These calculated values have been blurred a little, so none is exact

{"compound": "4H-SiC", "system": "Sc–Be complex (Sc_Si–Be_Si)", "method": "approximate HSE06", "remark": "Be_Si–Sc_Si can rearrange into a lower defect", "complex binding energy (isolated defects minus complex) for neutral defects [eV]": 0.76}